Machine-learning estimates, not calculations

When WSi2(001) on a Ti2InN(0001) substrate is calculated with estimated r2SCAN+rVV10, the work of separation (WoS) is 4.78 J m⁻².

When LaZn5(0001) on a PtTe2(0001) substrate is calculated with estimated r2SCAN+rVV10, the work of separation (WoS) is 1.11 J m⁻².